Machine-learning estimates, not calculations

- P-3m1 Ti2O(0001) on P63/mmc Co(0001): surrogate r2SCAN+rVV10 work of separation 5.5 J/m²
- cubic CdTe (111)B on an orthorhombic RbO (011) substrate: surrogate r2SCAN+rVV10 work of separation 0.6 J/m²
- Pnma Ca2Ge(001) on I41/a CaWO4(001): surrogate r2SCAN+rVV10 work of separation 0.9 J/m²
- R-3m RbTbS2(10-14) on Pca21 HfO2(110): surrogate r2SCAN+rVV10 work of separation 1.1 J/m²
- tetragonal NiF2 (100) on a cubic CaS (100) substrate: surrogate r2SCAN+rVV10 work of separation 0.5 J/m²
- hexagonal TaS2 (0001) on a bcc Cs (111) substrate: surrogate r2SCAN+rVV10 work of separation 1.3 J/m²
- tetragonal CoPt (100) on a WC-type MoP (10-11) substrate: surrogate r2SCAN+rVV10 work of separation 3.9 J/m²
- tetragonal Ta2Si (112) on a CsCl-type HoHg (100) substrate: surrogate r2SCAN+rVV10 work of separation 3.2 J/m²